Properties predicted by machine learning for real and hypothetical materials (not simulated directly).

ML-r2SCAN+rVV10 shifted to the HSE06 gap predicts that C23H22O5 [P1, No. 1] has an Abbe coefficient of 20.6.
ML-r2SCAN shifted to the HSE06 gap predicts that Gd6UO12 [R-3, No. 148] has an Abbe coefficient of 31.5.
ML-r2SCAN shifted to the HSE06 gap gives SbAsO4 [P4/mnc, No. 128] an Abbe coefficient of 23.1.
ML-r2SCAN+U shifted to the HSE06 gap predicts that LiUSiO5 [C2/c, No. 15] has an Abbe coefficient of 38.8.
ML-r2SCAN shifted to the HSE06 gap gives Rb2LiGa3F12 [R-3m, No. 166] an Abbe coefficient of 100.
ML-r2SCAN shifted to the HSE06 gap predicts that NaReO3Se [P21/c] has an Abbe coefficient of 10.7.
ML-r2SCAN+rVV10 shifted to the HSE06 gap gives C21H13BF2N2S [P-1, No. 2] an Abbe coefficient of 6.7.
ML-r2SCAN shifted to the HSE06 gap gives Fr2(UO2)2(SO4)3 [P-42_1m, No. 113] an Abbe coefficient of 33.5.
ML-r2SCAN+rVV10 shifted to the HSE06 gap predicts that C8H9CoNO6 [P-1, No. 2] has an Abbe coefficient of 25.8.
ML-r2SCAN+rVV10 shifted to the HSE06 gap gives C14H18ClNO2 [P-1, No. 2] an Abbe coefficient of 23.8.
ML-r2SCAN shifted to the HSE06 gap gives Li5NaO3 [C2/c, No. 15] an Abbe coefficient of 47.0.
ML-r2SCAN+rVV10 shifted to the HSE06 gap gives Rb2CsZnBr5 [I4/mcm, No. 140] an Abbe coefficient of 36.3.
ML-r2SCAN shifted to the HSE06 gap+SOC gives LiTlHAsO3 [C2, No. 5] an Abbe coefficient of 23.1.
ML-r2SCAN shifted to the HSE06 gap+SOC predicts that BiFI2 [Cm, No. 8] has an Abbe coefficient of 5.79.
ML-r2SCAN shifted to the HSE06 gap predicts that Rb3CdH5 [I4/mcm] has an Abbe coefficient of 20.9.
ML-r2SCAN shifted to the HSE06 gap predicts that Cs3Mg2PaS6 [C2/m] has an Abbe coefficient of 15.8.